Values estimated by a neural network (not simulated directly):

[ML-r²SCAN+rVV10] Cr4Pd4S3Te9 [#143]: energy of the lowest non-ferromagnetic order relative to the ferromagnetic state = -1 meV per magnetic atom